Surrogate-model predictions for materials that may not exist (not simulated directly).

Q: What does ML-DFT-r2SCAN give for Zn$_2$Rh$_3$V (P4/mmm, #123)?
A: The R at λ = 650 nm is 56.7 %.

Q: What does ML-DFT-r2SCAN give for SnNb$_2$Ti (Ama2, #40)?
A: The R at λ = 650 nm is 57.5 %.

Q: What does ML-DFT-r2SCAN give for Pt$_2$Au$_3$Fe$_2$ (Cmmm, #65)?
A: The R at λ = 650 nm is 64.8 %.

Q: What does ML-DFT-r2SCAN give for Ag$_5$Pt$_6$V (Cmmm, #65)?
A: The R at λ = 650 nm is 67.6 %.

Task: estimate the ML-DFT-r2SCAN result for Er2PdGe6 (Amm2).
Answer: R at λ = 650 nm 61.3 %

Task: estimate the ML-DFT-r2SCAN result for P$_2$Ag$_4$InGa$_3$ (P$\bar{4}$m2, #115).
Answer: R at λ = 650 nm 58.5 %

Q: What does ML-DFT-r2SCAN give for IrPt$_9$V$_2$ (P4/mmm, #123)?
A: The R at λ = 650 nm is 69.0 %.

Task: estimate the ML-DFT-r2SCAN result for Ga4Co3Cu3Ge2Pt4 (R3m).
Answer: R at λ = 650 nm 57.8 %